# Properties predicted by machine learning (not calculations)

SrZrO3/Sr0.5Pb0.5Zr0.75Ti0.25O3 on BaSn0.5Ge0.5O3(001)
functional: an ML model of a dielectric-dependent hybrid with spin–orbit coupling
remark: this method failed a lab check
conduction band offset of Sr0.5Pb0.5Zr0.75Ti0.25O3 with respect to SrZrO3: -0.99 eV

amorphous Si69Y22Ca9 oxynitride with 48% N
functional: ML-r²SCAN+rVV10
remark: a learned potential made the glass
ΔE_form: -2.27 eV/atom

Ru2ZrAl (210) surface in Fm-3m
functional: ML-DFT (r2SCAN)
work function Φ: 3.94 eV

Ni2GeAs in R-3m
functional: ML-r²SCAN+rVV10
predicted band gap E_g: 0.00 eV

BaZnCoF6 in P21
functional: ML-r²SCAN+U
CBM effective mass: 21.7 m_e

ordered Mg0.5Hg0.5S in R3m
functional: ML-GW (G0W0@r²SCAN)
predicted band gap E_g: 1.98 eV

P63/mmc Ru(0001) on R-3c IrF3(01-12)
functional: ML-r²SCAN+rVV10 with HSE06 band edges
remark: this method failed a lab check
electron barrier height: 2.39 eV

amorphous W80B20 oxide
functional: ML-r²SCAN+rVV10
remark: a learned potential made the glass
E: 37.6 GPa